# Output of a DFT surrogate for known or invented materials

When Lu2CuGeO6 (space group #29) is calculated with ML-HSE06, the ΔEf is -2.55 eV atom⁻¹.
When Er2CuSi4O12 (space group R-3m) (at 300 K) is calculated with ML-r²SCAN, the lattice contribution to thermal conductivity in the isotopically pure limit is 4.5 W/m-K.